Predictions of a model fitted to DFT:

crystal & symmetry & case & theory & surface formation energy [J/m^2] \\
\hline
triclinic AlCo2LaO5 & P-1 & (10-2) face & ML-r2SCAN+U & 1.06 \\
orthorhombic C6CaDy2Ta2W & Cmcm & (312) face & ML-DFT (r2SCAN) & 1.52 \\
triclinic Ba2Li3O10Pa3Se & P1 & (10-1) face & ML-DFT (r2SCAN) & 0.75 \\
C8H14CoO12 & P-1 & (100) surface & ML-r2SCAN+rVV10 & 0.31 \\
tetragonal Bi2Sr4Te & I-42d & (112) face & ML-DFT (r2SCAN) & 0.57 \\
Ta2CTe2 & R-3m & (110) surface & ML-r2SCAN+rVV10 & 0.81 \\
monoclinic BGe15Nb31V & C2/m & (001) face & ML-DFT (r2SCAN) & 2.20 \\
orthorhombic Al2InSb3 & Imm2 & (105) face & ML-r2SCAN+rVV10 & 0.69 \\
orthorhombic MgS4Sc2 & Pnma & (011) face & ML-DFT (r2SCAN) & 0.74 \\
C6H5Cl2NaO4S & P-1 & (001) surface & ML-r2SCAN+rVV10 & 0.14 \\
monoclinic B4C4DySc & C2 & (10-1) face & ML-DFT (r2SCAN) & 1.79 \\
monoclinic S5Sc3 & C2/c & (10-1) face & ML-DFT (r2SCAN) & 0.48 \\
monoclinic Sb4Se4 & P21/c & (110) face & ML-r2SCAN+rVV10 & 0.23 \\
cubic MnTe4Y2 & Fd-3m & (311) face & ML-r2SCAN+rVV10 & 0.66 \\
Nd2ThS5 & Pnma & (101) surface & ML-DFT (r2SCAN) & 0.72 \\
monoclinic CdCl5Rb3 & C2/m & (20-3) face & ML-r2SCAN+rVV10 & 0.26 \\